Machine-learning estimates, not calculations

We ran ML-estimated r2SCAN+rVV10 on Pnma Pd3B(010) on Ibam V6Si5(010) and found that its work of separation per unit area is 3.7 J/m².

When the Na (110)/YOF (0001) interface is calculated with ML-estimated r2SCAN+rVV10 (remark: this method failed a lab check: a work of adhesion's change between two substrates), the interface separation energy is 0.46 J/m².

When ThN (100) [Fm-3m] on Dy (0001) [P63/mmc] is calculated with ML-estimated r2SCAN+rVV10, the work of separation per unit area is 2.16 J/m².

When MoO2 (100) [P21/c] on Pd3B (001) [Pnma] is calculated with ML-estimated r2SCAN+rVV10, the work of separation per unit area is 1.54 J/m².